{"formula": "interface of β-AlGaO3 with β-Ga0.5Al1.5O3 grown on β-Al0.25In0.25Ga1.5O3(001)", "xc": "an ML model of a dielectric-dependent hybrid + spin-orbit coupling", "remark": "this method failed a lab check", "electron barrier from the first layer into the second [eV]": 0.36}
{"formula": "interface of Bi0.5Y0.5LuO3 with Ba0.5Sr0.5Hf0.25Ti0.75O3 grown on YLuO3(001)", "xc": "an ML model of a dielectric-dependent hybrid + spin-orbit coupling", "remark": "this method failed a lab check", "electron barrier from the first layer into the second [eV]": -1.62}
{"formula": "interface of KNbO3 with PbTi0.25Hf0.75O3 grown on CaZr0.25Hf0.75O3(001)", "xc": "an ML model of a dielectric-dependent hybrid + spin-orbit coupling", "remark": "this method failed a lab check", "electron barrier from the first layer into the second [eV]": 1.08}
{"formula": "interface of NaTaO3 with NaNbO3 grown on NdGaO3(001)", "xc": "an ML model of a dielectric-dependent hybrid + spin-orbit coupling", "remark": "this method failed a lab check", "electron barrier from the first layer into the second [eV]": -0.78}
{"formula": "SrHfO3/PbZrO3 on KNbO3(001)", "xc": "an ML model of a dielectric-dependent hybrid + spin-orbit coupling", "remark": "this method failed a lab check", "electron barrier from the first layer into the second [eV]": -1.97}
{"formula": "SrZrO3/KTa0.5Nb0.5O3 on SrZrO3(001)", "xc": "an ML model of a dielectric-dependent hybrid + spin-orbit coupling", "remark": "this method failed a lab check", "electron barrier from the first layer into the second [eV]": -2.22}
{"formula": "interface of β-Ga1.25Al0.75O3 with β-AlGaO3 grown on β-Al1.25Ga0.75O3(001)", "xc": "an ML model of a dielectric-dependent hybrid + spin-orbit coupling", "remark": "this method failed a lab check", "electron barrier from the first layer into the second [eV]": 0.31}
{"formula": "interface of CaTiO3 with Ba0.5Sr0.5Zr0.25Ti0.75O3 grown on Sr0.5Pb0.5TiO3(001)", "xc": "an ML model of a dielectric-dependent hybrid + spin-orbit coupling", "remark": "this method failed a lab check", "electron barrier from the first layer into the second [eV]": -0.30}
{"formula": "interface of β-Ga0.75Al1.25O3 with β-In0.5Al1.5O3 grown on β-Al0.5Ga1.5O3(001)", "xc": "an ML model of a dielectric-dependent hybrid + spin-orbit coupling", "remark": "this method failed a lab check", "electron barrier from the first layer into the second [eV]": -0.36}
{"formula": "interface of Ba0.5Ca0.5Hf0.25Sn0.75O3 with LaSc0.25Ga0.75O3 grown on Ba0.5Pb0.5Zr0.25Sn0.75O3(001)", "xc": "an ML model of a dielectric-dependent hybrid + spin-orbit coupling", "remark": "this method failed a lab check", "electron barrier from the first layer into the second [eV]": 1.82}
{"formula": "interface of β-In0.5Al0.5GaO3 with β-Ga1.75Al0.25O3 grown on β-Al0.75Ga1.25O3(001)", "xc": "an ML model of a dielectric-dependent hybrid + spin-orbit coupling", "remark": "this method failed a lab check", "electron barrier from the first layer into the second [eV]": 0.33}
{"formula": "β-Al0.75In0.25GaO3/β-Al0.25In0.5Ga1.25O3 on β-Al0.5Ga1.5O3(001)", "xc": "an ML model of a dielectric-dependent hybrid + spin-orbit coupling", "remark": "this method failed a lab check", "electron barrier from the first layer into the second [eV]": -0.67}